A fitted model's guesses for known or invented materials:

ML-r2SCAN+rVV10 and r2SCAN run on Ag2ZrBaGeSe4S3 (space group I222, No. 23) finished: k²_max (thickness-shear mode) = 2 %
ML-r2SCAN+rVV10 and r2SCAN run on Ag2GeSeS2 (space group Imm2, No. 44) finished: k²_max (thickness-shear mode) = 4 %
ML-r²SCAN run on CaCd2O3 (space group Cmc2_1, No. 36) finished: k²_max (thickness-shear mode) = 40 %
ML-r2SCAN+rVV10 and r2SCAN run on Ag3AsSe2O2 (space group Cmm2, No. 35) finished: k²_max (thickness-shear mode) = 8 %
ML-r²SCAN run on Ca5Y2TiMoO12 (space group P-6m2) finished: k²_max (thickness-shear mode) = 1 %
ML-r²SCAN run on Al2MgSi2O8 (space group Pca2_1, No. 29) finished: k²_max (thickness-shear mode) = 1 %
ML-r2SCAN+U and HSE06 run on CoLiP3O9 (space group P-6c2, No. 188) finished: k²_max (thickness-shear mode) = 0 %
ML-r2SCAN+rVV10 and r2SCAN run on BaLi3Si2Ag2Te5S2 (space group Cc, No. 9) finished: k²_max (thickness-shear mode) = 2 %
ML-r²SCAN run on Cd2Si2As3P (space group C2) finished: k²_max (thickness-shear mode) = 0 %
ML-r²SCAN run on Co3In28NaSe24S21 (space group I4_1md, No. 109) finished: k²_max (thickness-shear mode) = 1 %
ML-r²SCAN run on AlAgGeS4 (space group I-4, No. 82) finished: k²_max (thickness-shear mode) = 2 %
ML-r2SCAN+rVV10 and r2SCAN run on BiYTe3 (space group R3m, No. 160) finished: k²_max (thickness-shear mode) = 7 %